Surrogate-model predictions for known or invented materials (not simulated directly)

With ML-DFT-r2SCAN, we obtain for ZrRh₅In₂ in #139 a single-crystal elastic constant C44 of 117.5 GPa.